Surrogate-model predictions:

ML-r2SCAN with HSE06 band edges gives Va<sub>N</sub> in Ba<sub>2</sub>MgC<sub>6</sub>O<sub>6</sub>N<sub>6</sub> [R-3] (remark: further charges may be stable) a charge-state transition level (+/0) referenced to the VBM of 3.14 eV. ML-r2SCAN+rVV10 with HSE06 band edges gives H<sub>i</sub> in Au<sub>2</sub>O(SeO<sub>3</sub>)<sub>2</sub> [Pba2] (remark: further charges may be stable) a charge-state transition level (+/0) referenced to the VBM of 2.05 eV. ML-HSE06 gives NaInF<sub>4</sub> [Pbcn] an electronic part of the relative permittivity (ε<sub>el</sub>) of 2.06. ML-r2SCAN gives La<sub>4</sub>MnCrPt<sub>10</sub> [P3m1] a plasma energy ħω_p of 2.31 eV. ML-r2SCAN gives amorphous HfO<sub>2</sub> covered by crystalline Hf<sub>3</sub>ReN<sub>4</sub>, with 4.5 interfacial O atoms per nm² (remark: a learned potential made the glass; this method failed a lab check) an effective work function (EWF) of 4.19 eV. ML-r2SCAN gives K<sub>3</sub>Na<sub>5</sub>TlAgO<sub>5</sub> [C2/m] an electron band mass of 1.25 m₀. ML-r2SCAN gives LaAg<sub>2</sub>Zn<sub>2</sub> [I4/mmm] a formation energy of -0.25 eV/atom. ML-r2SCAN predicts that MnIrP [Pnma] has a shear modulus G of 76 GPa. ML-r2SCAN predicts that BaLu<sub>3</sub>F<sub>11</sub> [P-1] has an electron band mass of 0.61 m₀. ML-r2SCAN+rVV10 gives melt-quenched amorphous Si<sub>0.83</sub>P<sub>0.17</sub> (2.063 g/cm3) (remark: a learned potential made the glass) a formation energy of 0.22 eV/atom. ML-r2SCAN+rVV10 gives Cs<sub>2</sub>AuNbS<sub>4</sub> [P2<sub>1</sub>] an effective mass of a hole (m*<sub>h</sub>) of 1.96 m₀. ML-r2SCAN+rVV10 predicts that bilayer Mg3Ge2O5(OH)4 (remark: this method failed a lab check) has an energy per unit area required to separate the layers of 0.348 J/m2.